Estimated by a model fitted to DFT

Crystal; Method; Remark; W_sep [J/m2]
Im-3m Nb(100)/P2_1/c ZrO2(11-1) stack; estimated r²SCAN+rVV10; this method failed a lab check: work of separation; 2.3
P4/mmm Sr2Nb5O9(001)/Fm-3m TaC(100) stack; estimated r²SCAN+rVV10; -; 1.3
Pnnm NiSb2(010) on P4/nmm LaCuOSe(101); estimated r²SCAN+rVV10; this method failed a lab check: work of separation; 0.7
Fm-3m Ag(110)/I4/mmm TiGa3(112) stack; estimated r²SCAN+rVV10; -; 1.9
Pm-3m Ni3Si(111)/Fd-3m ScNi2(111) stack; estimated r²SCAN+rVV10; -; 4.5
I4/mmm TiAl3(001)/Fd-3m Bi2Ir2O7(111) stack; estimated r²SCAN+rVV10; -; 3.6
Fm-3m Pt(110)/Fm-3m Rb2S(111) stack; estimated r²SCAN+rVV10; this method failed a lab check: work of separation; 0.9
Pca2_1 PtGeSe(010)/P4/nmm PrOBr(001) stack; estimated r²SCAN+rVV10; -; 0.5
R-3 Pd20Te7(01-12)/Pbam Bi2Al4O9(100) stack; estimated r²SCAN+rVV10; this method failed a lab check: work of separation; 1
Al3Sc(111)/SrSnO3(001) interface; estimated r²SCAN+rVV10; this method failed a lab check: a work of adhesion's change between two substrates; 3.1
P6/mmm YCu5(0001) on P4/mmm CuAu(101); estimated r²SCAN+rVV10; -; 3.1
F-43m InP(111)B/R-3m KYS2(0001) stack; estimated r²SCAN+rVV10; -; 0.6
P6_3/mmc Mo2GaC(10-10)/Fm-3m NbN(100) stack; estimated r²SCAN+rVV10; -; 2
Ni(111)/Mo-terminated Mo3Si(110) interface; estimated r²SCAN+rVV10; this method has passed no lab check, and failed one on pairs that react; 4.5
Fm-3m TiN(100)/Im-3m V(111) stack; estimated r²SCAN+rVV10; -; 3.8
P-3m1 Zr5Te6(10-10)/P-3m1 PtTe2(0001) stack; estimated r²SCAN+rVV10; -; 0.4
Pm-3m Pd3Sn(110)/P-6m2 TaN(11-20) stack; estimated r²SCAN+rVV10; -; 3.7
Pm-3m ZrRh3(111)/I4_1/amd ScPO4(110) stack; estimated r²SCAN+rVV10; this method failed a lab check: work of separation; 1.5
P63/mmc Hf(0001) on Immm V3B4(001); estimated r²SCAN+rVV10; -; 5.2
P6_3/mmc Cr2AlC(10-10)/Im-3m Li(110) stack; estimated r²SCAN+rVV10; -; 2
Pnma K2SO4(100)/Pna2_1 ZnGeN2(010) stack; estimated r²SCAN+rVV10; -; 0.6
Pnma GeS(100)/Cmce Bi2TeO6(110) stack; estimated r²SCAN+rVV10; -; 0.7
P6_3/mmc Pt2Si3(0001)/Pm-3m LiTl(100) stack; estimated r²SCAN+rVV10; -; 2.1
Fd-3m LaRh2(111)/C2/m MnPS3(001) stack; estimated r²SCAN+rVV10; this method failed a lab check: work of separation; 1.6